Approximate values from a learned model for real and hypothetical materials (not first-principles results).

Within ML-r2SCAN+rVV10, C32H28N2O6S2 (P-1) is found to have a predicted band-gap energy of 2.37 eV.

Within ML-GGA-PBEsol, Ca3Sn5C5O3 (#123) is found to have a predicted band-gap energy of 0.00 eV.

Within ML-r²SCAN, Zr3Si4 (#12) is found to have a predicted band-gap energy of 0.00 eV.

Within ML-r²SCAN, BaCu4Se4 (#87) is found to have a predicted band-gap energy of 0.00 eV.